Estimates, from a fitted model

# ML-estimated band gap energy [eV]; ML-estimated bulk modulus K [GPa]; ML-estimated volume per atom [Å³]
orthorhombic Ca5Mn0.12Al5.88O14 (Cmc21) | 5.4, 110, 13.4
H4Nd20O63P12 | 6.3, 120, 12.6
Ga0.635Cu0.665Ge0.36S1.9O0.1 | 2.3, 66, 19.5
Sr2FeNb0.9Mo0.1O6 | 2.0, 160, 12.5
monoclinic C2HO2Br (P21/c) | 3.3, 9, 14.6
Na6S8TaV | 2.2, 26, 23
CrFeMgS4 | 1.2, 70, 19.0
Ti0.99Zr0.01O2 | 3.2, 210, 10.6